compound & symmetry & theory & Debye temperature θD [K] \\
\hline
ordered Sc₀.₇₅In₀.₂₅N & Amm2, #38 & ML-r²SCAN & 678 \\
Y₃Co₂Zn₃ & Cmcm, #63 & ML-r²SCAN & 258 \\
ordered Zr₀.₈Ti₀.₂Ru & P4/mmm, #123 & ML-r²SCAN & 412 \\
RaCa(SeO₄)₂ & R3̄, #148 & ML-r²SCAN & 287 \\
Cs₃MnO₃ & P1̄, #2 & ML-r²SCAN & 180 \\
Ti₁₂Mn₉Ga₄Ni₃Ge₈ & P1̄, #2 & ML-r²SCAN & 452 \\
Sr₃ScAl₈ & R3m, #160 & ML-r²SCAN & 436 \\
ScRhSi & Pnma, #62 & ML-r²SCAN & 483 \\
Cs4Rb11B3As8 & R-3c & ML-r2SCAN+rVV10 & 149 \\
Cs2Se & P3 & ML-r2SCAN+rVV10 & 108 \\
YCuRh₂ & P4/mmm, #123 & ML-r²SCAN & 325 \\
La₆HfGe₂S₁₄ & P3, #143 & ML-r²SCAN & 296 \\